Task: estimate the ML-DFT (r2SCAN) result for Y$_{2}$RhCuAs$_{2}$ (space group P6$_{3}$/mmc).
Answer: cohesive energy per atom 5.06 eV per atom

Task: estimate the ML-DFT (r2SCAN) result for Zr$_{4}$InSnN$_{2}$ (space group P2/m).
Answer: cohesive energy per atom 5.91 eV per atom

Task: estimate the ML-r2SCAN+rVV10 result for ZnAlSnSb$_{3}$ (space group I$\bar{4}$).
Answer: cohesive energy per atom 3.00 eV per atom

Task: estimate the ML-DFT (r2SCAN) result for Lu$_{3}$Y$_{13}$O$_{24}$ (space group P1).
Answer: cohesive energy per atom 7.25 eV per atom

Task: estimate the ML-r2SCAN+rVV10 result for Al12Ga2Sb9P5 (space group C2/m).
Answer: cohesive energy per atom 3.72 eV per atom

Q: What does ML-DFT (r2SCAN) give for La$_{2}$NiGe (space group P2$_{1}$/m)?
A: The cohesive energy per atom is 4.72 eV per atom.

Task: estimate the ML-r2SCAN+rVV10 result for CaSe$_{2}$ (space group C2/c).
Answer: cohesive energy per atom 3.97 eV per atom

Q: What does ML-r2SCAN+rVV10 give for C5H5F5O2Zn (space group P-1)?
A: The cohesive energy per atom is 4.55 eV per atom.

Task: estimate the ML-r2SCAN+rVV10 result for GeNbSbO5 (space group P21).
Answer: cohesive energy per atom 5.56 eV per atom

Q: What does ML-DFT (r2SCAN) give for Lu3Al4Bi4IrAu3 (space group P4mm)?
A: The cohesive energy per atom is 4.11 eV per atom.

Q: What does ML-DFT (r2SCAN) give for Ca$_{5}$YAl$_{3}$ (space group Imm2)?
A: The cohesive energy per atom is 2.98 eV per atom.

Q: What does ML-DFT (r2SCAN) give for Mg$_{4}$Ta (space group Immm)?
A: The cohesive energy per atom is 2.72 eV per atom.

Task: estimate the ML-r2SCAN+rVV10 result for SnTeS4 (space group P2/m).
Answer: cohesive energy per atom 3.23 eV per atom

Task: estimate the ML-r2SCAN+rVV10 result for RbNaLa2Cl8 (space group P2/m).
Answer: cohesive energy per atom 4.34 eV per atom

Q: What does ML-DFT (r2SCAN) give for ZrMoNiBe$_{3}$ (space group R3m)?
A: The cohesive energy per atom is 4.74 eV per atom.

Task: estimate the ML-DFT (r2SCAN) result for Sr$_{2}$Sc$_{3}$MnZn$_{11}$As$_{4}$Pt$_{3}$ (space group P1).
Answer: cohesive energy per atom 3.28 eV per atom